Approximate values from a learned model (not simulated directly)

[ML-r2SCAN+rVV10] amorphous (TiO2)0.512(B2O3)0.25(ZrO2)0.237 (remark: a learned potential made the glass): Young's modulus = 94 GPa
[ML-DFT (r2SCAN)] HfGeO4 (Cmcm): electron band mass = 0.49 m₀
[ML-r2SCAN+rVV10] ZrSi(010)/Cu(110), coincidence cell 4 (remark: this method failed a lab check): W_sep = 3.02 J/m2
[ML-r2SCAN and PBEsol+U] CaZrS3 (Cmc21): electronic part of the relative permittivity (ε_el) = 7.71
[ML-RPBE] CuPt5 (Cmmm), (131) surface: RPBE adsorption energy of H = -0.38 eV
[ML-DFT (r2SCAN)] MnAlO3(OH) (Pm), at 300 K: isotope-pure lattice thermal conductivity (LTC) = 27.6 W/m-K
[ML-r2SCAN+rVV10] amorphous (Nb2O5)0.58(La2O3)0.31(Lu2O3)0.11 (remark: a learned potential made the glass): ρ = 5.61 g/cc
[ML-r2SCAN+rVV10 with HSE06 band edges] interface between Pd(001) and BiOCl(001) (matlockite structure): E_c − E_F at the interface = 0.13 eV
[ML-DFT (r2SCAN)] amorphous (Sc2O3)0.258(GeO2)0.44(MgO)0.302 (remark: a learned potential made the glass): formation energy per atom (ΔE_f) = -2.87 eV/atom
[ML-r2SCAN with HSE06's shift] amorphous Hf0.94Zr0.06O0.938N0.708 (remark: a learned potential made the glass; this method failed a lab check): predicted E_g (Tauc) = 3.31 eV
[ML-HSE06+SOC] AlAs0.0625P0.375Sb0.5625/Zn0.125Cd0.875S on InP(110) (remark: this method failed a lab check): valence band step from Zn0.125Cd0.875S to AlAs0.0625P0.375Sb0.5625 = 1.50 eV
[ML-DFT (r2SCAN)] C18H20O2 (P-1), H–C exchange defect, charge: 0: total energy change on exchanging the positions of two nearby atoms = 0.85 eV